Approximate values from a learned model for possibly hypothetical materials (not first-principles results)

Within ML-DFT (r2SCAN), VRh₃Na₄S₈ [#166] is found to have a predicted direct band gap deformation potential ∂E_g,dir/∂ln V of 0.3 eV. Sn₂SiO₄ [#9] was studied in ML-DFT (r2SCAN), where its predicted direct band gap deformation potential ∂E_g,dir/∂ln V equals 2.5 eV. Within ML-r2SCAN+rVV10, Tm₁₀S₁₉ [#86] (remark: 4f levels left out) is found to have a predicted direct band gap deformation potential ∂E_g,dir/∂ln V of 3.0 eV. Within ML-r2SCAN+rVV10, SeBiTe [#15] is found to have a predicted direct band gap deformation potential ∂E_g,dir/∂ln V of 3.1 eV. Within ML-DFT (r2SCAN), CaMgO4 [P43212] is found to have a predicted direct band gap deformation potential ∂E_g,dir/∂ln V of -2.4 eV. La₂SeC₂N₄ [#15] was studied in ML-DFT (r2SCAN), where its predicted direct band gap deformation potential ∂E_g,dir/∂ln V equals -1.2 eV. Rb₂HTeI [#160] was studied in ML-r2SCAN+rVV10, where its predicted direct band gap deformation potential ∂E_g,dir/∂ln V equals -1.9 eV. Within ML-DFT (r2SCAN), Re2Tc4O9F9 [R-3] is found to have a predicted direct band gap deformation potential ∂E_g,dir/∂ln V of 0.1 eV. ErNaP₄O₁₂ [#147] was studied in ML-DFT (r2SCAN) (remark: 4f levels left out), where its predicted direct band gap deformation potential ∂E_g,dir/∂ln V equals -2.8 eV. Within ML-r2SCAN+rVV10, Bi₂HfSe₆ [#43] is found to have a predicted direct band gap deformation potential ∂E_g,dir/∂ln V of 2.0 eV. TaFeBa₄O₈ [#65] was studied in ML-r2SCAN+U, where its predicted direct band gap deformation potential ∂E_g,dir/∂ln V equals 1.2 eV. WHfO₄ [#18] was studied in ML-DFT (r2SCAN), where its predicted direct band gap deformation potential ∂E_g,dir/∂ln V equals 0.3 eV. Within ML-r2SCAN+U, WMnYNaO₆ [#4] is found to have a predicted direct band gap deformation potential ∂E_g,dir/∂ln V of 5.5 eV. Within ML-DFT (r2SCAN), OsSi₂P₄ [#92] is found to have a predicted direct band gap deformation potential ∂E_g,dir/∂ln V of -0.9 eV. CoSn₂TeO₆ [#146] was studied in ML-r2SCAN+U, where its predicted direct band gap deformation potential ∂E_g,dir/∂ln V equals 0.7 eV. GaCa₂LiGe₂ [#62] was studied in ML-DFT (r2SCAN), where its predicted direct band gap deformation potential ∂E_g,dir/∂ln V equals 0.8 eV. Within ML-DFT (r2SCAN), ThMnSe₃ [#63] is found to have a predicted direct band gap deformation potential ∂E_g,dir/∂ln V of 2.5 eV. Within ML-r2SCAN+rVV10, Ba3SiI2 [Fddd] is found to have a predicted direct band gap deformation potential ∂E_g,dir/∂ln V of 1.8 eV. Within ML-DFT (r2SCAN), Cr₂ScBiS₆ [#4] is found to have a predicted direct band gap deformation potential ∂E_g,dir/∂ln V of 0.2 eV. Within ML-r2SCAN+U, Ac₂FeCa₂HSi₄BO₁₆ [#2] is found to have a predicted direct band gap deformation potential ∂E_g,dir/∂ln V of 0.5 eV. Within ML-DFT (r2SCAN), TaYPtO₆ [#102] is found to have a predicted direct band gap deformation potential ∂E_g,dir/∂ln V of -2.8 eV. GdVO3 [P21/c] was studied in ML-r2SCAN+U, where its predicted direct band gap deformation potential ∂E_g,dir/∂ln V equals 1.4 eV. MgAg₂GeTe₄ [#121] was studied in ML-r2SCAN+rVV10, where its predicted direct band gap deformation potential ∂E_g,dir/∂ln V equals -1.9 eV. Within ML-r2SCAN+rVV10, Ca14Sn3P12 [R3] is found to have a predicted direct band gap deformation potential ∂E_g,dir/∂ln V of 0.5 eV. Al₅P₃Se₃ [#147] was studied in ML-DFT (r2SCAN), where its predicted direct band gap deformation potential ∂E_g,dir/∂ln V equals 2.2 eV. C10H8CoN2O6Pd2 [P-1] was studied in ML-r2SCAN+rVV10, where its predicted direct band gap deformation potential ∂E_g,dir/∂ln V equals 0.4 eV. Al₃AsTe₃ [#74] was studied in ML-r2SCAN+rVV10, where its predicted direct band gap deformation potential ∂E_g,dir/∂ln V equals 1.2 eV. WCr₃O₆ [#2] was studied in ML-r2SCAN+U, where its predicted direct band gap deformation potential ∂E_g,dir/∂ln V equals 0.7 eV. cubic SnP₂O₇ [#205] was studied in ML-DFT (r2SCAN), where its predicted direct band gap deformation potential ∂E_g,dir/∂ln V equals -10.5 eV. MoMgCa₂N₄ [#59] was studied in ML-DFT (r2SCAN), where its predicted direct band gap deformation potential ∂E_g,dir/∂ln V equals -0.9 eV. C₄H₆PCrF₅Cs₂ [#15] was studied in ML-r2SCAN+rVV10, where its predicted direct band gap deformation potential ∂E_g,dir/∂ln V equals -0.1 eV. Within ML-DFT (r2SCAN), Rb₂PtO₆H₆ [#148] is found to have a predicted direct band gap deformation potential ∂E_g,dir/∂ln V of -0.5 eV.